- aluminium titanate (Al2TiO5) (space group Cmcm): ML-r2SCAN ε_ion 11.8
- Sn2(HF2)(PF6)F2 (space group P-1): ML-r2SCAN and r2SCAN+rVV10 ε_ion 8.9
- lutetium trifluoride (LuF3) (space group P-3c1): ML-r2SCAN ε_ion 11.2
- InGa2AlS6 (space group C2/c): ML-r2SCAN ε_ion 6.6
- Rb2SiF4 (space group Pnma): ML-r2SCAN ε_ion 4.7
- TbWN4 (space group Pbam): ML-r2SCAN ε_ion 12.8
- MgZnSnF6 (space group P312): ML-r2SCAN ε_ion 18.5
- cesium beryllium borate fluoride (CsBe2(BO3)F2) (space group R32): ML-r2SCAN ε_ion 3.07
- CsEuV13S2O41 (space group P-1): ML-r2SCAN+U and HSE06 ε_ion 8.8
- Na2Sr2UO2S4 (space group P-1): ML-r2SCAN ε_ion 7.8
- Li2Hf2Ti2O9 (space group P-3c1): ML-r2SCAN ε_ion 22.1
- YLaIn2O6 (space group R3): ML-r2SCAN ε_ion 12.3
- ScTiTlO5 (space group Pnma): ML-r2SCAN+U and HSE06 ε_ion 17.4
- Li3Ag3Sb2Se8 (space group Pbca): ML-r2SCAN and r2SCAN+rVV10 ε_ion 2.71
- Ag2HgSiSb2S2 (space group R-3): ML-r2SCAN ε_ion 6.5
- ZnGa2O6 (space group Cc): ML-r2SCAN ε_ion 5.3